A fitted model's guesses for known or invented materials.

We ran ML-HSE06 with spin-orbit coupling where it matters, over all directions on trigonal Li₂SrTe₂ (P3̄m1) and found that its effective mass of electrons is 0.4 m_e.

When orthorhombic C₇H₆N₂O₂Ge (Pna2₁) is calculated with ML-r2SCAN+rVV10, the effective mass of electrons is 5 m_e.

When Na2LiSn3N3 (P1) is calculated with ML-r2SCAN+rVV10, the effective mass of electrons is 0.4 m_e.

We ran ML-r2SCAN, without spin-orbit coupling, over all directions on K3La2AgSb4S11 (P-1) and found that its effective mass of electrons is 1.0 m_e.

When orthorhombic BaCaHfO₄ (Cmcm) is calculated with ML-r²SCAN, the effective mass of electrons is 0.6 m_e.

We ran ML-r2SCAN+rVV10 on Al2GeSb2 (P-42m) and found that its effective mass of electrons is 0.26 m_e.

We ran ML-r²SCAN on triclinic C₁₆H₁₂N₂O₅ (P1̄) and found that its effective mass of electrons is 8 m_e.

When hexagonal Fe₂Mo₂O₇ (P6̄2m) is calculated with ML-r2SCAN+U, the effective mass of electrons is 6 m_e.

We ran ML-r²SCAN on TmMoO4Br (P-1) and found that its effective mass of electrons is 1.8 m_e.

When monoclinic YNpSe₄ (C2/m) is calculated with ML-r2SCAN+rVV10, the effective mass of electrons is 5 m_e.

When triclinic Tc₃Se₄F (P1̄) is calculated with ML-r2SCAN+rVV10, the effective mass of electrons is 1.5 m_e.

When CdSeO4·H2O (P21/c) is calculated with ML-r²SCAN, the effective mass of electrons is 0.5 m_e.

When monoclinic AgBaCr₂F₉ (P2₁/c) is calculated with ML-r2SCAN+U, the effective mass of electrons is 6 m_e.

We ran ML-r2SCAN+rVV10 on monoclinic CuF₂·2H₂O (C2/m) and found that its effective mass of electrons is 23 m_e.

When C13H13HfO (P-1) is calculated with ML-r2SCAN+rVV10, the effective mass of electrons is 6 m_e.

We ran ML-r2SCAN+rVV10 on tetragonal Hf(SeO₃)₂ (I4/m) and found that its effective mass of electrons is 1.3 m_e.

When monoclinic NH₄ZrF₅·H₂Sn (P2₁/c) is calculated with ML-r2SCAN+rVV10, the effective mass of electrons is 6 m_e.

We ran ML-r²SCAN on CuScSnS3 (Pnma) and found that its effective mass of electrons is 0.9 m_e.

We ran ML-HSE06 with spin-orbit coupling where it matters, over all directions on orthorhombic ZnSnN₂ (Pmc2₁) and found that its effective mass of electrons is 0.11 m_e.

When Li2CuAgF9 (P42/nmc) is calculated with ML-r²SCAN, the effective mass of electrons is 4 m_e.

When rhombohedral CdAl₂O₄ (R3̄m) is calculated with ML-HSE06 with spin-orbit coupling where it matters, over all directions, the effective mass of electrons is 0.4 m_e.

We ran ML-r²SCAN on monoclinic YAg(GeO₃)₂ (C2/c) and found that its effective mass of electrons is 0.4 m_e.

We ran ML-r²SCAN on GdNbGePdO8 (P312) and found that its effective mass of electrons is 2.5 m_e.

When triclinic Ge₂₂H₂₀CuN₄O₆ (P1̄) is calculated with ML-r2SCAN+rVV10, the effective mass of electrons is 6 m_e.

When monoclinic Mg₂MnCa₂S₆ (C2/m) is calculated with ML-r²SCAN, the effective mass of electrons is 2.2 m_e.

When monoclinic CsRb₇Ni₈P₈S₃₂ (C2/c) is calculated with ML-r2SCAN+rVV10, the effective mass of electrons is 7 m_e.

When trigonal Sr₄Fe₃O₈Br (P3m1) is calculated with ML-r2SCAN+U, the effective mass of electrons is 21 m_e.

We ran ML-r2SCAN+rVV10 on triclinic Ge₃₂H₂₈Cl₄CuN₆O₂ (P1̄) and found that its effective mass of electrons is 4 m_e.

When rhombohedral CeHTeCl (R3m) is calculated with ML-r2SCAN+rVV10, the effective mass of electrons is 26 m_e.

When monoclinic Mg₂Cd₂TeSe₃ (C2) is calculated with ML-r2SCAN+rVV10, the effective mass of electrons is 0.18 m_e.

We ran ML-r²SCAN on orthorhombic MgZrO₃ (Imma) and found that its effective mass of electrons is 0.8 m_e.

When monoclinic C₁₃H₉MgNO₄ (C2/c) is calculated with ML-r2SCAN+rVV10, the effective mass of electrons is 6 m_e.